Estimates from a network trained on simulations for materials that may not exist.

ML-r²SCAN run on Th4U2P9IrPd2 (P21/m), (10-1) surface finished: E_vac − E_F = 4.00 eV
ML-r²SCAN run on ScAlH3F3 (Pm) finished: hole mass = 1.19 m_e
ML-r²SCAN run on La6Ir3Pt (P21/m) finished: incompressibility = 53 GPa
ML-HSE run on Ba2TiO4 (P21/c), Ce on Ba's site (remark: further charges may be stable) finished: ε(0/+) − E_v = 4.91 eV
ML-r2SCAN+rVV10 run on amorphous In20Te15Se65 (remark: a learned potential made the glass) finished: E = 22.8 GPa
ML-r2SCAN+U run on Fe2O(AsO4) (C2/c, No. 15) finished: electron effective mass m* = 2.8 m_e
ML-r2SCAN+rVV10 run on amorphous La₀.₄₉Lu₀.₂₁Hf₀.₁₅Zr₀.₁₅O₁.₆₅ (remark: a learned potential made the glass) finished: ρ = 7.14 g/cm3
ML-r2SCAN with hybrid band edges run on interface between a-Zr0.6Nb0.4O2.2 and MoS2 monolayer (remark: a learned potential made the glass; this method failed a lab check) finished: conduction band offset (barrier for electrons) = 1.02 eV